Machine-learning estimates, not calculations

Task: estimate the ML-estimated HSE06 result for a single B atom replacing Be adjacent to substitutional N on the O site in wurtzite BeO (space group P63mc).
Answer: neutral binding energy 7.38 eV

Task: estimate the estimated HSE06 result for a Be atom at an interstitial site beside a Be atom occupying a Ga site in β-Ga2O3.
Answer: stabilization energy of the pair in Be_Ga(0) + Be_i(+2) → Be_Ga–Be_i(+2) 0.66 eV

Q: What does estimated HSE06 give for interstitial Cu next to interstitial O in alpha-quartz SiO2 (space group P3221)?
A: The binding energy (positive if they attract) (Cu_i(+1) + O_i(-2) → Cu_i–O_i(-1)) is 3.06 eV.

Task: estimate the estimated HSE06 result for the nearest-neighbour pair of the F_i defect and the Li_Zr substitutional defect in Hf0.5Zr0.5O2 in hafnia's polar orthorhombic form, with Hf and Zr in alternate (001) planes.
Answer: complex binding energy, Li_Zr(0) + F_i(0) → Li_Zr–F_i(0) 1.76 eV

Q: What does ML-predicted HSE06 give for Be in place of one Sr atom paired with Na replacing a Sr atom in tetragonal SrTiO3 (space group I4/mcm)?
A: The binding energy for E_F pinned at the conduction band's bottom is -0.12 eV.

Task: estimate the ML-HSE06 result for Ba on C's site next to N on C's site in C (space group Fd-3m).
Answer: binding energy for Ba_C(-1) + N_C(+1) → Ba_C–N_C(0) 4.4 eV

Task: estimate the surrogate HSE06 result for La on Zn's site next to interstitial N in zinc-blende ZnSe.
Answer: reaction energy gain for La_Zn(+1) + N_i(+1) → La_Zn–N_i(+2) -0.09 eV

Q: What does ML-estimated HSE06 give for a complex of manganese at an aluminum site and zirconium replacing an aluminum atom in wurtzite AlN (space group P63mc)?
A: The defect-pair binding energy for Mn_Al(-1) + Zr_Al(0) → Mn_Al–Zr_Al(-1) is 0.49 eV.

Q: What does estimated HSE06 give for S on N's site next to Zr on Si's site in β-Si3N4?
A: The binding energy (positive if they attract) (Fermi level at mid-gap) is 0.17 eV.

Q: What does estimated HSE06 give for the 1NN complex of Y substituting for Si with Mn on the C sublattice in 4H-SiC (space group P63mc)?
A: The binding energy (positive if they attract) (between neutral defects) is 2.02 eV.

Q: What does ML-estimated HSE06 give for B substituting for Ga paired with Ti in place of one Ga atom in wurtzite GaN?
A: The stabilization energy of the pair in B_Ga(0) + Ti_Ga(0) → B_Ga–Ti_Ga(0) is 0.15 eV.

Q: What does ML-estimated HSE06 give for a nearest-neighbor pair of a chlorine atom at an interstitial site and a beryllium atom at an interstitial site in monoclinic ZrO2 (space group P21/c)?
A: The energy released by the reaction Be_i(+2) + Cl_i(+1) → Be_i–Cl_i(+3) is 0 eV.

Q: What does ML-estimated HSE06 give for the Ga_O-Mn_i pair in sinoite (Si2N2O)?
A: The binding energy for all-neutral constituents is 3.42 eV.

Q: What does surrogate HSE06 give for the Mg_Sc-Li_i complex in cubic Sc2O3?
A: The association energy for Mg_Sc(-1) + Li_i(+1) → Mg_Sc–Li_i(0) is 0.59 eV.

Task: estimate the ML-estimated HSE06 result for a complex of Mo on the Hf site and Re in place of one Hf atom in polar orthorhombic HfO2 (space group Pca21).
Answer: binding energy of the -1 complex 0.4 eV

Task: estimate the ML-HSE06 result for nitrogen substituting for oxygen next to sulfur replacing an oxygen atom in B4 ZnO.
Answer: pair binding energy at total charge +3 0.7 eV